Surrogate-model predictions

* θ-Al2O3, F on O's site next to interstitial Cu: estimated HSE06 E_B (neutral) 2.51 eV
* Hf0.5Zr0.5O2 in hafnia's polar orthorhombic form, with Hf and Zr in alternate (001) planes, nearest-neighbor pair of a hydrogen atom at an interstitial site and a Ga_Zr substitution: estimated HSE06 stabilization energy of the pair in Ga_Zr(-1) + H_i(-1) → Ga_Zr–H_i(-2) 0.16 eV
* zinc-blende aluminium arsenide [No. 216], migration of the vanadium interstitial, doubly positive: estimated HSE migration barrier 1.67 eV
* polar orthorhombic HfO2, Te atom occupying an O site next to an Y_Hf substitution: surrogate HSE06 binding energy (positive if they attract) (between neutral defects) 1.62 eV
* bulk 2H-MoS2, complex of C substituting for S and a Be interstitial: ML-HSE06 stabilization energy of the pair in C_S(-1) + Be_i(+1) → C_S–Be_i(0) 3.2 eV
* CaF2 [Fm-3m], Si-on-Ca substitution immediately neighbouring H at an interstitial site: ML-predicted HSE06 binding energy (attraction positive) for Si_Ca(+2) + H_i(-1) → Si_Ca–H_i(+1) 3.9 eV
* wurtzite GaN [P63mc], K_Ga substitutional defect next to one Sn atom in place of a host Ga atom: ML-HSE06 reaction energy gain for K_Ga(0) + Sn_Ga(+1) → K_Ga–Sn_Ga(+1) 0.24 eV
* 4H-SiC, 1NN complex of N occupying one C site with Cu at an interstitial site: ML-predicted HSE06 binding energy (attraction positive) for N_C(+1) + Cu_i(-1) → N_C–Cu_i(0) 1.1 eV